Properties predicted by machine learning for known or invented materials (not calculations):

ML-r2SCAN meta-GGA run on RuPtAl₂ in #123 finished: shear modulus = 119 GPa
ML-r2SCAN meta-GGA run on amorphous Zr70Nb30 oxide (remark: a learned potential made the glass) finished: static dielectric constant = 24.0
ML-r²SCAN+rVV10 with HSE06 band edges run on MgAu (110)/yttrium scandate (001) Schottky contact (remark: this method failed a lab check) finished: electron barrier = 2.81 eV
ML-r2SCAN meta-GGA run on Li₄NiSn₄O₁₂ in #24 finished: shear modulus = 56 GPa
ML-r2SCAN meta-GGA run on CuZrSi₂O₇ in #5 (remark: without LO-TO splitting) finished: top optical phonon = 1078 cm-1
ML-r2SCAN meta-GGA run on melt-quenched amorphous Si–Al–O–N (26.8 at.% Si, 11.5 at.% Al, 43.9 at.% O and 17.9 at.% N) (remark: a learned potential made the glass) finished: formation energy = -2.34 eV/atom
ML-r²SCAN with HSE06 band edges run on PtAl2 on Si(111), with segregated Pt (remark: this method failed a lab check) finished: electron barrier = 0.66 eV
ML-r2SCAN meta-GGA run on melt-quenched amorphous Si₂₄.₉Y₈.₁La₂.₁O₆₅ (remark: a learned potential made the glass) finished: predicted gap with tail states = 4.64 eV
ML-r²SCAN with HSE06 band edges run on Ti₂Cu₃ contact to AlGaAs₂ (001) (remark: this method failed a lab check) finished: electron barrier = 0.78 eV
ML-r²SCAN+U run on Y4Si2Ni2OF4 in P-1 finished: shear modulus = 46.8 GPa
ML-r²SCAN+rVV10 run on amorphous Pd91Al9 oxynitride with 25% N (remark: a learned potential made the glass) finished: Young's modulus = 69 GPa
ML-r²SCAN+rVV10 run on SiB₆As in #2 finished: bulk modulus = 160 GPa
ML-HSE06 hybrid DFT run on CoPaF6 in R-3, (3-2-12) surface, from the bulk band edges finished: ionization energy = 6.55 eV
ML-HSE06 hybrid DFT run on Ge₂SiO₆ in #15, Ga_Ge (remark: further charges may be stable) finished: transition level above valence band (0/-1) = 1.59 eV
ML-HSE06+SOC run on Al0.0625Ga0.9375As0.375P0.625/GaAs0.6875P0.3125 on In0.3125Ga0.6875P(001) (remark: this method failed a lab check) finished: hole barrier from the first layer into the second = -0.16 eV
ML-r²SCAN+rVV10 with HSE06 band edges run on Co(0001) on LaGaO3(010) (orthorhombic perovskite structure) finished: electron barrier = 2.69 eV
ML-r²SCAN+rVV10 with HSE06 band edges run on sodium (110)/rutile-structured tin dioxide (101) stack finished: electron barrier = -0.51 eV
ML-r²SCAN+rVV10 run on Ta₆W₅Ir in #71 finished: predicted band gap = 0.00 eV
ML-r2SCAN meta-GGA run on Mn₆Rh₅Pt in #65 finished: bulk modulus = 178 GPa
ML-r²SCAN+U and HSE06 run on AlCuSi₄BiO₃ in #5 finished: static permittivity = 11.2
an ML model of a dielectric-dependent hybrid+SOC run on La0.5Y0.5ScO3/Sr0.5Ca0.5HfO3 on La0.5Bi0.5ScO3(001) (remark: this method failed a lab check) finished: electron barrier from the first layer into the second = -0.35 eV
ML-r2SCAN meta-GGA run on Y₄AlSn₃ in #25, V_Sn⁰, tin-rich environment finished: defect formation energy = 2.59 eV
ML-r2SCAN meta-GGA run on SrIn₁₂As₆P₁₀ in #6 finished: electronic permittivity by r2SCAN = 11.8
ML-r²SCAN+rVV10 with HSE06 band edges run on Pnma Li3PO4(101) on P63mc GaN(10-10) finished: valence offset (film less substrate) = -2.29 eV